Estimates for ideal, clean interfaces

NbP(101) covered by LaB<sub>6</sub>(111) by ML-estimated r2SCAN+rVV10 → work of separation 1.82 J/m²
P6/mmm TaB2(10-11) on P-3m1 CaMg2N2(0001) by ML-estimated r2SCAN+rVV10 (remark: this method failed a lab check: work of separation) → work of separation 1.41 J/m²
PdCoO<sub>2</sub>(0001) covered by PtGe(001) by ML-estimated r2SCAN+rVV10 → work of separation 3.75 J/m²
ZrRu(111) covered by Ag(111) by ML-estimated r2SCAN+rVV10 → work of separation 2.74 J/m²